{"compound": "amorphous Cu73La17Al10 oxide", "method": "ML-r2SCAN", "remark": "a learned potential made the glass", "static k value": 15.4}
{"compound": "a-Te0.61Si0.34Ti0.05O2", "method": "ML-r2SCAN", "remark": "a learned potential made the glass", "static k value": 13.6}
{"compound": "amorphous In36Al33Zn31 oxide", "method": "ML-r2SCAN", "remark": "a learned potential made the glass", "static k value": 12.5}
{"compound": "a-Si0.35B0.3Al0.27Ge0.08O1.715", "method": "ML-r2SCAN", "remark": "a learned potential made the glass", "static k value": 4.63}
{"compound": "a-HfLuAlOxNy (Hf:Lu:Al = 71:18:11, O:N = 50:50)", "method": "ML-r2SCAN", "remark": "a learned potential made the glass", "static k value": 22.0}
{"compound": "amorphous (TiO2)0.587(HfO2)0.326(Nb2O5)0.087", "method": "ML-r2SCAN", "remark": "a learned potential made the glass", "static k value": 25.2}
{"compound": "a-Al0.7Ca0.18Si0.12O1.47", "method": "ML-r2SCAN", "remark": "a learned potential made the glass", "static k value": 8.5}
{"compound": "a-Ta0.75Si0.13Al0.12O2.315", "method": "ML-r2SCAN", "remark": "a learned potential made the glass", "static k value": 13.8}
{"compound": "a-Ti0.61Ge0.3Zr0.09O2", "method": "ML-r2SCAN", "remark": "a learned potential made the glass", "static k value": 18.6}
{"compound": "amorphous Ge32S20Se19Te29", "method": "ML-r2SCAN", "remark": "a learned potential made the glass", "static k value": 13.0}
{"compound": "amorphous Ge31Se58S11", "method": "ML-r2SCAN", "remark": "a learned potential made the glass", "static k value": 7.6}
{"compound": "a-Pb0.39Hf0.36Al0.25O1.485", "method": "ML-r2SCAN", "remark": "a learned potential made the glass", "static k value": 18.0}
{"compound": "amorphous In11Sn8Se81", "method": "ML-r2SCAN", "remark": "a learned potential made the glass", "static k value": 13.6}
{"compound": "a-Si-H-N (30 at.% H and 5 at.% N, balance Si, density 2.195 g/cm³)", "method": "ML-r2SCAN", "remark": "a learned potential made the glass", "static k value": 13.1}
{"compound": "a-Ge0.3As0.11Se0.59", "method": "ML-r2SCAN", "remark": "a learned potential made the glass", "static k value": 9.6}
{"compound": "a-In0.39Ga0.39Zn0.22O1.39", "method": "ML-r2SCAN", "remark": "a learned potential made the glass", "static k value": 13.8}
{"compound": "amorphous Si51P28B21 oxide", "method": "ML-r2SCAN", "remark": "a learned potential made the glass", "static k value": 4.04}
{"compound": "a-Ge0.42As0.24Se0.34", "method": "ML-r2SCAN", "remark": "a learned potential made the glass", "static k value": 18.6}
{"compound": "amorphous Ge63Sb13Si4S20", "method": "ML-r2SCAN", "remark": "a learned potential made the glass", "static k value": 23.6}
{"compound": "a-Na0.8Zr0.2O0.8", "method": "ML-r2SCAN", "remark": "a learned potential made the glass", "static k value": 10.8}
{"compound": "a-Ca0.55In0.45O1.225", "method": "ML-r2SCAN", "remark": "a learned potential made the glass", "static k value": 14.2}
{"compound": "a-Zr0.45Te0.38Ti0.1Nb0.07O2.035", "method": "ML-r2SCAN", "remark": "a learned potential made the glass", "static k value": 20.0}
{"compound": "a-Al0.93B0.07O1.5", "method": "ML-r2SCAN", "remark": "a learned potential made the glass", "static k value": 8.2}
{"compound": "amorphous Zn34Ga33In33 oxide", "method": "ML-r2SCAN", "remark": "a learned potential made the glass", "static k value": 13.7}
{"compound": "amorphous Zn38In35Si27 oxide", "method": "ML-r2SCAN", "remark": "a learned potential made the glass", "static k value": 11.3}
{"compound": "amorphous Ti48Al35Ni17 oxide", "method": "ML-r2SCAN", "remark": "a learned potential made the glass", "static k value": 18.3}
{"compound": "amorphous Ta81B19 oxide", "method": "ML-r2SCAN", "remark": "a learned potential made the glass", "static k value": 16.0}
{"compound": "a-Hf0.54Nb0.43Te0.03O2.215", "method": "ML-r2SCAN", "remark": "a learned potential made the glass", "static k value": 20.0}
{"compound": "a-Zn0.51In0.26W0.13Zr0.1O1.49", "method": "ML-r2SCAN", "remark": "a learned potential made the glass", "static k value": 16.7}
{"compound": "a-W0.43Pb0.4Te0.17O2.03", "method": "ML-r2SCAN", "remark": "a learned potential made the glass", "static k value": 19.0}
{"compound": "amorphous (ZrO2)0.58(HfO2)0.284(Y2O3)0.136", "method": "ML-r2SCAN", "remark": "a learned potential made the glass", "static k value": 21.8}
{"compound": "a-Ti0.75Al0.2La0.05O1.875", "method": "ML-r2SCAN", "remark": "a learned potential made the glass", "static k value": 25.4}